Surrogate-model predictions

Q: What does ML-predicted DFT-HSE06 give for P on Hf's site next to interstitial Cu in HfO2 (Pca21)?
A: The binding energy (positive if they attract) (P_Hf(-2) + Cu_i(-1) → P_Hf–Cu_i(-3)) is 1.79 eV.

Q: What does ML-predicted DFT-HSE06 give for a Hf atom occupying an Al lattice site neighboring a Re atom occupying an Al lattice site (Hf_{Al}–Re_{Al}) in α-Al2O3?
A: The binding energy (positive if they attract) (Hf_Al(+1) + Re_Al(+1) → Hf_Al–Re_Al(+2)) is -0.17 eV.

Task: estimate the surrogate DFT-HSE06 result for a Cu atom occupying an In lattice site neighboring a Sn atom occupying an In lattice site (Cu_{In}–Sn_{In}) in bixbyite In2O3 (remark: shallow levels aren't counted).
Answer: transition level above valence band (0/-1) 1.49 eV

Q: What does ML-estimated DFT-HSE06 give for P on O's site next to interstitial K in α-quartz SiO2 (P3221)?
A: The binding energy (positive if they attract) (P_O(+2) + K_i(+1) → P_O–K_i(+3)) is -0.58 eV.

Q: What does ML-DFT-HSE06 give for Ta on Y's site next to interstitial Cu in cubic Y2O3 (Ia-3)?
A: The binding energy (positive if they attract) (Ta_Y(0) + Cu_i(+1) → Ta_Y–Cu_i(+1)) is 1.02 eV.

Q: What does ML-DFT-HSE06 give for interstitial Be next to interstitial Na in 3C-SiC (F-43m)?
A: The binding energy (positive if they attract) (between neutral defects) is 0.39 eV.

Q: What does ML-predicted DFT-HSE06 give for a Mg atom occupying an Al lattice site neighboring a Zn atom occupying an Al lattice site (Mg_{Al}–Zn_{Al}) in rhombohedral perovskite LaAlO3 (remark: shallow levels aren't counted)?
A: The transition level above valence band (0/-1) is 0.69 eV.

Task: estimate the ML-DFT-r2SCAN result for Nb migration by the vacancy mechanism in La2O3 (P-3m1) (hexagonal, on La's site, paired with a vacancy of La, charge -1).
Answer: migration barrier 1.89 eV

Q: What does ML-predicted DFT-HSE06 give for a B atom occupying a Ga lattice site neighboring a Cl atom occupying an O lattice site (B_{Ga}–Cl_{O}) in beta-Ga2O3?
A: The binding energy (positive if they attract) (Fermi level at the host's own trapped hole's level) is 0.5 eV.

Q: What does estimated DFT-HSE06 give for substitutional Pt neighboring the Ge self-interstitial (Pt_{Ge}–Ge_{i}) in diamond-cubic Ge (Fd-3m, No. 227) (remark: shallow levels aren't counted)?
A: The transition level above valence band (+2/+1) is 0.09 eV.

Task: estimate the estimated DFT-HSE06 result for an As atom occupying a Zr lattice site neighboring a Sr atom occupying a Hf lattice site (As_{Zr}–Sr_{Hf}) in monoclinic HfZrO4 (Pc, No. 7) (ordered alloy phase).
Answer: binding energy (positive if they attract) (As_Zr(-3) + Sr_Hf(-2) → As_Zr–Sr_Hf(-5)) -0.42 eV

Q: What does surrogate DFT-HSE06 give for a Br atom occupying a N lattice site neighboring an interstitial H atom (Br_{N}–H_{i}) in wurtzite AlN?
A: The binding energy (positive if they attract) (Br_N(+2) + H_i(-1) → Br_N–H_i(+1)) is 1.74 eV.

Task: estimate the ML-DFT-HSE06 result for F on S's site next to Mo on W's site in 2H-WS2 (P63/mmc).
Answer: binding energy (positive if they attract) (F_S(-1) + Mo_W(0) → F_S–Mo_W(-1)) 0.12 eV

Q: What does estimated DFT-HSE06 give for a Ge atom occupying a Zr lattice site neighboring an interstitial Cr atom (Ge_{Zr}–Cr_{i}) in monoclinic ZrO2 (remark: shallow levels aren't counted)?
A: The transition level above valence band (+4/+3) is 0.18 eV.

Task: estimate the ML-DFT-r2SCAN result for Ti diffusing interstitially in cubic CdTe (F-43m, No. 216) (zinc-blende, +1 charge state).
Answer: migration barrier 1.02 eV

Q: What does surrogate DFT-HSE06 give for a K atom occupying a Mo lattice site neighboring a Li atom occupying a Mo lattice site (K_{Mo}–Li_{Mo}) in molybdenite (MoS2) (P63/mmc, No. 194) (remark: shallow levels aren't counted)?
A: The transition level below conduction band (-2/-3) is 0.03 eV.

Task: estimate the estimated DFT-HSE06 result for Br diffusing interstitially in tetragonal HfSiO4 (I41/amd, No. 141) (zircon-type, +3 charge state).
Answer: migration barrier 1.32 eV

Q: What does ML-predicted DFT-HSE06 give for an Al atom occupying a Ga lattice site neighboring a vacancy on the As sublattice (Al_{Ga}–V_{As}) in CuAu-I ordered InGaAs2 (P-4m2, No. 115) (ordered alloy phase)?
A: The binding energy (positive if they attract) (Fermi level at mid-gap) is 0.06 eV.

Q: What does ML-estimated DFT-HSE06 give for a Li atom occupying an In lattice site neighboring an interstitial H atom (Li_{In}–H_{i}) in monoclinic InGaZnO4 (P2/m, No. 10) (ordered alloy phase) (remark: shallow levels aren't counted)?
A: The transition level below conduction band (0/-1) is 2.29 eV.

Task: estimate the estimated DFT-HSE06 result for Ca on Ge's site next to Ca on Ge's site in rutile GeO2 (P42/mnm).
Answer: binding energy (positive if they attract) (between neutral defects) 2.07 eV

Task: estimate the ML-predicted DFT-HSE06 result for substitutional Pd neighboring an interstitial vanadium atom in diamond cubic Si (remark: shallow levels aren't counted).
Answer: transition level below conduction band (+2/+1) 1.1 eV

Q: What does surrogate DFT-HSE06 give for the Sr–vacancy pair moving on the C sublattice in cubic C (Fd-3m, No. 227) (diamond-cubic, +2 charge state)?
A: The migration barrier is 8.56 eV.

Task: estimate the estimated DFT-HSE06 result for a Sb atom occupying a Si lattice site neighboring an interstitial Co atom (Sb_{Si}–Co_{i}) in zinc-blende SiGe (ordered alloy phase).
Answer: binding energy (positive if they attract) (between neutral defects) 0.19 eV

Q: What does surrogate DFT-HSE06 give for a Cl atom occupying an As lattice site neighboring an Y atom occupying a Ga lattice site (Cl_{As}–Y_{Ga}) in ZB GaAs (remark: shallow levels aren't counted)?
A: The transition level above valence band (+1/0) is 0.92 eV.